{"formula": "Pd₂RhSn₄", "sg": "C2/m", "xc": "ML-DFT-r2SCAN", "ε″ (interband, 0.5 eV)": 50}